formula  symmetry  case  theory  remark  result
Ti4SiN3  P63/mmc  (11-23) surface  ML-r2SCAN meta-GGA  -  specific surface energy 2.02 J/m^2
K0.5Na0.5Ta0.25Nb0.75O3/BaTiO3 heterostructure, strained to BaZrO3 (001)  -  -  an ML model of a dielectric-dependent hybrid with spin–orbit coupling  this method failed a lab check  valence-band offset (K0.5Na0.5Ta0.25Nb0.75O3 minus BaTiO3) 0.02 eV
C impurity in W at T = 600 K  -  -  ML-r2SCAN meta-GGA  -  Gibbs free energy of grain boundary segregation -2.84 eV
(011)-oriented PaSb3Ir10 surface  #63  -  ML-RPBE  -  RPBE-calculated adsorption energy E_ads for CO -1.90 eV
TaZr/Al2O3 interface, with 7 O/nm² at the interface  -  -  ML-r2SCAN meta-GGA  a learned potential made the glass; this method failed a lab check  effective gate work function φ_m,eff 3.57 eV
La4Co3GaO12  #2  -  ML-r2SCAN+U  -  shear modulus 89 GPa
Mo13Nb87 metallic glass (2.746 g/cm3)  -  -  ML-r2SCAN+rVV10  a learned potential made the glass  Young modulus 152 GPa
K2Na3Lu5O10  P3m1  -  ML-r2SCAN meta-GGA  -  predicted band-gap energy 3.73 eV
a-Si0.83Mg0.17O1.83  -  -  ML-HSE06 hybrid DFT  a learned potential made the glass  predicted E_g including tail states 5.73 eV
(001)-oriented Nb22Co8Ge2B surface  #1  -  ML-r2SCAN meta-GGA  -  vacuum work function 3.99 eV
R32 Ni3S2(10-11) on P63/mmc InSe(0001)  -  -  ML-r2SCAN+rVV10  this method failed a lab check  work of separation W_sep 0.39 J/m^2
KIBr2  #12  -  ML-r2SCAN+rVV10  -  electron effective mass 0.96 m_e
AlOs/ZrO2 interface, with 2 O/nm² at the interface  -  -  ML-r2SCAN meta-GGA  a learned potential made the glass  unrelaxed work of separation 3.35 J/m^2
Ga0.0625In0.9375As/AlSb0.75As0.25 heterostructure, strained to GaSb (001)  -  -  ML-HSE06 with spin–orbit coupling  this method failed a lab check  conduction-band offset (AlAs0.25Sb0.75 minus In0.9375Ga0.0625As) 1.25 eV
Sr3GeO  #62  neutral Sr vacancy, under strontium-rich conditions  ML-r2SCAN meta-GGA  -  formation energy 1.92 eV
(010)-oriented ErNiPt2 surface  #63  -  ML-r2SCAN meta-GGA  -  vacuum work function 4.55 eV